Surrogate-model predictions

Task: estimate the estimated r2SCAN+rVV10 result for Pm-3n Mo3Si(100) on R-3c Ga2O3(10-11) (remark: this method failed a lab check: work of separation).
Answer: work of interfacial separation 2.64 J/m²

Task: estimate the estimated r2SCAN+rVV10 result for Fd-3m Bi2Ir2O7(110) on Im-3m Cr(110).
Answer: work of interfacial separation 4.52 J/m²

Task: estimate the estimated r2SCAN+rVV10 result for WSe2 (0001) (P63/mmc) covered by LaOF (001) (P4/nmm).
Answer: work of interfacial separation 0.33 J/m²

Q: What does estimated r2SCAN+rVV10 give for InBO3 (10-14) (R-3c) covered by GeF2 (100) (P212121)?
A: The work of interfacial separation is 0.78 J/m².

Q: What does estimated r2SCAN+rVV10 give for In (001) (I4/mmm) covered by Nb3S4 (11-20) (P63/m)?
A: The work of interfacial separation is 0.87 J/m².

Q: What does estimated r2SCAN+rVV10 give for ZnS (111)B (F-43m) covered by LaCu2 (0001) (P6/mmm) (remark: this method failed a lab check: work of separation)?
A: The work of interfacial separation is 1.84 J/m².

Q: What does estimated r2SCAN+rVV10 give for Fd-3m LaPt2(110) on Pm-3m ScPt(110)?
A: The work of interfacial separation is 2.8 J/m².

Task: estimate the estimated r2SCAN+rVV10 result for Dy (10-10) (P63/mmc) covered by HfMo2 (110) (Fd-3m).
Answer: work of interfacial separation 3.57 J/m²

Q: What does estimated r2SCAN+rVV10 give for Fm-3m YH2(111) on Cmcm FeAl6(001)?
A: The work of interfacial separation is 1.72 J/m².

Task: estimate the estimated r2SCAN+rVV10 result for P213 CoSi(110) on Cmcm InI(010) (remark: this method failed a lab check: work of separation).
Answer: work of interfacial separation 0.72 J/m²

Q: What does estimated r2SCAN+rVV10 give for Fddd TiGe2(010) on Pm-3m YB6(111)?
A: The work of interfacial separation is 1.76 J/m².

Task: estimate the estimated r2SCAN+rVV10 result for Pm-3m BaZrO3(110) on P3221 SiO2(01-11).
Answer: work of interfacial separation 2.45 J/m²

Q: What does estimated r2SCAN+rVV10 give for SrPd5 (10-10) (P6/mmm) covered by Au (111) (Fm-3m)?
A: The work of interfacial separation is 2.59 J/m².

Task: estimate the estimated r2SCAN+rVV10 result for CoSn (0001) (P6/mmm) covered by Cu3Ge (100) (Pmmn).
Answer: work of interfacial separation 3.5 J/m²

Q: What does estimated r2SCAN+rVV10 give for CuAlSe2 (101) (I-42d) covered by InGaO3 (11-20) (P63/mmc)?
A: The work of interfacial separation is 1.42 J/m².

Q: What does estimated r2SCAN+rVV10 give for P6/mmm YGa2(0001) on Ibam V6Si5(011)?
A: The work of interfacial separation is 2.59 J/m².

Task: estimate the estimated r2SCAN+rVV10 result for I41/amd ZrSiO4(110) on P42/mnm MnF2(101).
Answer: work of interfacial separation 1.28 J/m²

Q: What does estimated r2SCAN+rVV10 give for Mo2N (001) (I41/amd) covered by Cu15Si4 (100) (I-43d)?
A: The work of interfacial separation is 3.07 J/m².

Task: estimate the estimated r2SCAN+rVV10 result for Ti5Si3 (10-10) (P63/mcm) covered by Cu3Au (110) (Pm-3m).
Answer: work of interfacial separation 3.79 J/m²

Q: What does estimated r2SCAN+rVV10 give for P63/mcm Ti5Si3(10-11) on Fm-3m Co(111)?
A: The work of interfacial separation is 4.09 J/m².

Q: What does estimated r2SCAN+rVV10 give for TiO (001) (C2/m) covered by TaN (10-10) (P-62m)?
A: The work of interfacial separation is 3.55 J/m².

Task: estimate the estimated r2SCAN+rVV10 result for NdMg2 (100) (Fd-3m) covered by Ir (100) (Fm-3m).
Answer: work of interfacial separation 4.38 J/m²

Task: estimate the estimated r2SCAN+rVV10 result for Cmcm BaPdS2(110) on Pnnm OsAs2(010).
Answer: work of interfacial separation 0.77 J/m²

Q: What does estimated r2SCAN+rVV10 give for TmAu (100) (Pm-3m) covered by TiSi (210) (Pnma)?
A: The work of interfacial separation is 2.66 J/m².